| formula | method | remark | work of separation [J/m^2] |
|---|---|---|---|
| hexagonal BN (0001) on Li3TaO4 (001) | ML-r2SCAN+rVV10 | this method failed a lab check | 0.42 |
| ZnP2 (001) on RuAl2 (101) | ML-r2SCAN+rVV10 | this method failed a lab check | 1.59 |
| Ia-3 Sc2O3(100) on P63/mmc MoSe2(0001), fit 2 | ML-r2SCAN+rVV10 | this method failed a lab check | 0.46 |
| Gd2O3 (110) on ScF3 (100) | ML-r2SCAN+rVV10 | this method failed a lab check | 1.61 |
| Zn (0001) on Li2Se (111) | ML-r2SCAN+rVV10 | this method failed a lab check | 0.45 |
| P63/mmc Ru(0001) on Fd-3m PrMg2(111) | ML-r2SCAN+rVV10 | this method failed a lab check | 3.29 |
| NaRhO2 (0001) on LaLuO3 (100) | ML-r2SCAN+rVV10 | this method failed a lab check | 1.00 |
| Pnma Nb2C(100) on P6/mmm TiB2(10-12), fit 4 | ML-r2SCAN+rVV10 | this method failed a lab check | 5.15 |
| LaCuO3 (01-12) on Si (111), lattice match 2 | ML-r2SCAN+rVV10 | this method failed a lab check | 5.21 |
| I-42d AgGaS2(101) on Pbam Ca2SnO4(010) | ML-r2SCAN+rVV10 | this method failed a lab check | 1.29 |
| TiSe (10-10) on ZrN (100) | ML-r2SCAN+rVV10 | this method failed a lab check | 1.09 |
| Pm-3m CsBr(110) on I4/mmm Bi2O2Te(112) | ML-r2SCAN+rVV10 | this method failed a lab check | 0.38 |